Predictions of a model fitted to DFT for materials that may not exist

Within ML-DFT (r2SCAN), the Sr-Ca-Dy-Ga compound Sr2CaDy2Ga3 (space group P4/mmm) is found to have a plasma energy of 3.0 eV.

AgNbO3/Ba0.5Sr0.5HfO3 on BaTiO3(001) was studied in an ML model of a dielectric-dependent hybrid + spin-orbit coupling (remark: this method failed a lab check), where its conduction-band offset (Ba0.5Sr0.5HfO3 minus AgNbO3) equals 2.6 eV.